Compound	Functional	Schottky barrier Φn [eV]
W(110) on CaMoO4(001) (scheelite structure)	ML-r2SCAN+rVV10 with HSE06 band edges	0.67
Ir(001) on Si-ended La2SiO5(010) (X1 oxyorthosilicate structure)	ML-r2SCAN+rVV10 with HSE06 band edges	2.91
Y(0001) on a Si2N2O(110) substrate	ML-r2SCAN+rVV10 with HSE06 band edges	3.15
Mg(0001) on an Al2SiO5(101) substrate	ML-r2SCAN+rVV10 with HSE06 band edges	1.95
Ni(111) on Li2O(111) (antifluorite structure)	ML-r2SCAN+rVV10 with HSE06 band edges	5.03
Fe(110) on a Na2O(111) substrate	ML-r2SCAN+rVV10 with HSE06 band edges	2.42
Ga(010) on a BaWO4(001) substrate	ML-r2SCAN+rVV10 with HSE06 band edges	1.91
CuZn(110) on a Sc2O3(110) substrate	ML-r2SCAN+rVV10 with HSE06 band edges	2.29